monolayer BiOBr on Ni(100) by ML-r2SCAN+rVV10 with HSE06 band edges (remark: this method failed a lab check) => Schottky barrier Φn -0.50 eV
1L-h-BN/Nb (110) interface by ML-r2SCAN+rVV10 with HSE06 band edges (remark: this method failed a lab check) => Schottky barrier Φn 1.95 eV
monolayer Sb2Te3 on W(110) by ML-r2SCAN+rVV10 with HSE06 band edges (remark: this method failed a lab check) => Schottky barrier Φn -0.19 eV
1L-PtS2/Ir (111) interface by ML-r2SCAN+rVV10 with HSE06 band edges (remark: this method failed a lab check) => Schottky barrier Φn 1.27 eV
1L-BiOBr/Rh (111) interface by ML-r2SCAN+rVV10 with HSE06 band edges (remark: this method failed a lab check) => Schottky barrier Φn -0.33 eV
1L-phosphorene/NiTe2 interface by ML-r2SCAN+rVV10 with HSE06 band edges (remark: this method failed a lab check) => Schottky barrier Φn 0.72 eV
monolayer HfSe2 on TiTe2 by ML-r2SCAN+rVV10 with HSE06 band edges (remark: this method failed a lab check) => Schottky barrier Φn 0.31 eV
1L-SnS/NbN (100) interface by ML-r2SCAN+rVV10 with HSE06 band edges (remark: this method failed a lab check) => Schottky barrier Φn 0.53 eV
1L-GeS/Ca2N interface by ML-r2SCAN+rVV10 with HSE06 band edges (remark: this method failed a lab check) => Schottky barrier Φn 0.94 eV
1L-GaTe/As (0001) interface by ML-r2SCAN+rVV10 with HSE06 band edges (remark: this method failed a lab check) => Schottky barrier Φn 0.68 eV
1L-Bi2Se3/NbS2 interface by ML-r2SCAN+rVV10 with HSE06 band edges (remark: this method failed a lab check) => Schottky barrier Φn 0.52 eV
1L-Bi2Se3/CoSi2 (111) interface by ML-r2SCAN+rVV10 with HSE06 band edges (remark: this method failed a lab check) => Schottky barrier Φn -0.55 eV
monolayer GaSe on Y(10-10) by ML-r2SCAN+rVV10 with HSE06 band edges (remark: this method failed a lab check) => Schottky barrier Φn 1.73 eV
monolayer MoS2 on Zr(0001) by ML-r2SCAN+rVV10 with HSE06 band edges (remark: this method failed a lab check) => Schottky barrier Φn 0.80 eV
1L-PbI2/Ag (111) interface by ML-r2SCAN+rVV10 with HSE06 band edges (remark: this method failed a lab check) => Schottky barrier Φn -0.25 eV
1L-ZrNCl/TiN (100) interface by ML-r2SCAN+rVV10 with HSE06 band edges (remark: this method failed a lab check) => Schottky barrier Φn -0.04 eV
1L-SnSe/Pd (111) interface by ML-r2SCAN+rVV10 with HSE06 band edges (remark: this method failed a lab check) => Schottky barrier Φn 0.71 eV
1L-PdSe2/Ir (111) interface by ML-r2SCAN+rVV10 with HSE06 band edges (remark: this method failed a lab check) => Schottky barrier Φn 1.06 eV
1L-phosphorene/Rh (111) interface by ML-r2SCAN+rVV10 with HSE06 band edges (remark: this method failed a lab check) => Schottky barrier Φn 0.48 eV
monolayer BiOBr on Bi(01-12) by ML-r2SCAN+rVV10 with HSE06 band edges (remark: this method failed a lab check) => Schottky barrier Φn -0.34 eV
monolayer PdS2 on CoSi2(111) by ML-r2SCAN+rVV10 with HSE06 band edges (remark: this method failed a lab check) => Schottky barrier Φn 0.76 eV
1L-SnSe/Mg (0001) interface by ML-r2SCAN+rVV10 with HSE06 band edges (remark: this method failed a lab check) => Schottky barrier Φn 0.47 eV
1L-InSe/Ti (10-11) interface by ML-r2SCAN+rVV10 with HSE06 band edges (remark: this method failed a lab check) => Schottky barrier Φn 0.91 eV
1L-SnSe2/1T-TaS2 interface by ML-r2SCAN+rVV10 with HSE06 band edges (remark: this method failed a lab check) => Schottky barrier Φn 0.29 eV
1L-InSe/Ni (100) interface by ML-r2SCAN+rVV10 with HSE06 band edges (remark: this method failed a lab check) => Schottky barrier Φn 0.58 eV
1L-WSe2/Mo (110) interface by ML-r2SCAN+rVV10 with HSE06 band edges (remark: this method failed a lab check) => Schottky barrier Φn 0.74 eV
monolayer Bi2Te3 on Pt(111) by ML-r2SCAN+rVV10 with HSE06 band edges (remark: this method failed a lab check) => Schottky barrier Φn -0.46 eV
1L-WSSe (Se side down)/Sb (0001) interface by ML-r2SCAN+rVV10 with HSE06 band edges (remark: this method failed a lab check) => Schottky barrier Φn 0.78 eV
1L-GaSe/Ta2Se interface by ML-r2SCAN+rVV10 with HSE06 band edges (remark: this method failed a lab check) => Schottky barrier Φn 0.50 eV
1L-PtS2/NiTe2 interface by ML-r2SCAN+rVV10 with HSE06 band edges (remark: this method failed a lab check) => Schottky barrier Φn 0.68 eV
1L-MoS2/Sb (0001) interface by ML-r2SCAN+rVV10 with HSE06 band edges (remark: this method failed a lab check) => Schottky barrier Φn 0.21 eV
1L-InSe/Re (0001) interface by ML-r2SCAN+rVV10 with HSE06 band edges (remark: this method failed a lab check) => Schottky barrier Φn 0.68 eV